Estimated by a model fitted to DFT

* Mo<sub>3</sub>Te<sub>4</sub>(01-12) [R-3]/Ti<sub>9</sub>Se<sub>2</sub>(010) [Pbam] interface: estimated r2SCAN+rVV10 separation work 1.17 J/m2
* barium orthostannate (001) [I4/mmm]/arsenic triselenide (010) [P2<sub>1</sub>/c] interface: estimated r2SCAN+rVV10 separation work 0.44 J/m2
* PtIn<sub>2</sub>(110) [Fm-3m]/Ti<sub>3</sub>Ge(101) [I-4] interface: estimated r2SCAN+rVV10 separation work 2.6 J/m2
* magnesium germanium arsenide (110) [I-42d]/SrCuAs(10-12) [P6<sub>3</sub>/mmc] interface: estimated r2SCAN+rVV10 separation work 1.23 J/m2
* NbPd<sub>3</sub>(101) [I4/mmm]/ruthenium(10-10) [P6<sub>3</sub>/mmc] interface: estimated r2SCAN+rVV10 separation work 5.86 J/m2
* nickel disilicide (110) [Fm-3m]/ruthenium aluminide (111) [Pm-3m] interface: estimated r2SCAN+rVV10 separation work 4.56 J/m2
* ditantalum nitride (10-10) [P-31m]/hafnium diboride (0001) [P6/mmm] interface: estimated r2SCAN+rVV10 separation work 4.7 J/m2
* rhodium monotelluride (10-10) [P6<sub>3</sub>/mmc]/copper indium sulfide (110) [I-42d] interface: estimated r2SCAN+rVV10 (remark: this method failed a lab check: work of separation) separation work 0.8 J/m2
* InGaO<sub>3</sub>(0001) [P6<sub>3</sub>/mmc]/chromium tribromide (0001) [R-3] interface: estimated r2SCAN+rVV10 separation work 0.28 J/m2
* PdCoO<sub>2</sub>(01-12) [R-3m]/copper aluminum oxide (01-12) [R-3m] interface: estimated r2SCAN+rVV10 (remark: this method failed a lab check: work of separation) separation work 2.82 J/m2
* hafnium(0001)/Ca-terminated calcium stannate (010) (orthorhombic perovskite type) interface: estimated r2SCAN+rVV10 (remark: this method failed a lab check: a work of adhesion's change between two substrates) ideal work of separation (W<sub>sep</sub>) 1.95 J/m2
* I4/mcm Hf2Si(211) on P-3m1 HfTe2(0001): estimated r2SCAN+rVV10 separation work 1.04 J/m2
* Fd-3m Si(110) on P21/m ZrSe3(101): estimated r2SCAN+rVV10 separation work 1.05 J/m2
* R3m Sb2TeSe2(0001) on Pmn21 Cu2ZnSiS4(010): estimated r2SCAN+rVV10 separation work 0.3 J/m2
* Fm-3m ScS(100) on P-4m2 AlInAs2(100) [zincblende (110)]: estimated r2SCAN+rVV10 (remark: this method failed a lab check: work of separation) separation work 0.71 J/m2
* hafnium(0001) [P6<sub>3</sub>/mmc]/iron monostannide (0001) [P6/mmm] interface: estimated r2SCAN+rVV10 separation work 4.12 J/m2
* Co<sub>2</sub>FeAl(110) [Fm-3m]/yttrium monosilicide (010) [Cmcm] interface: estimated r2SCAN+rVV10 separation work 2.49 J/m2
* Fm-3m DyH2(110) on Pnma MoO3(100): estimated r2SCAN+rVV10 (remark: this method failed a lab check: work of separation) separation work 2.56 J/m2
* HfRu(111) [Pm-3m]/vanadium dihydride (111) [Fm-3m] interface: estimated r2SCAN+rVV10 separation work 3.34 J/m2
* barium magnesium tungstate (110) [Fm-3m]/barium oxide (100) [Fm-3m] interface: estimated r2SCAN+rVV10 separation work 0.51 J/m2
* nickel monoboride (111) [Cmcm]/SrNbO<sub>3</sub>(010) [Pnma] interface: estimated r2SCAN+rVV10 separation work 2 J/m2
* barium metasilicate (001) [P2<sub>1</sub>2<sub>1</sub>2<sub>1</sub>]/AlInN<sub>2</sub>(110) [Pmc2<sub>1</sub>] [wurtzite (10-10)] interface: estimated r2SCAN+rVV10 separation work 1.64 J/m2
* Zr<sub>2</sub>Ni(211) [I4/mcm]/RbDyS<sub>2</sub>(0001) [R-3m] interface: estimated r2SCAN+rVV10 (remark: this method failed a lab check: work of separation) separation work 0.31 J/m2
* dititanium oxide (0001) [P-3m1]/sodium(100) [Im-3m] interface: estimated r2SCAN+rVV10 separation work 1.27 J/m2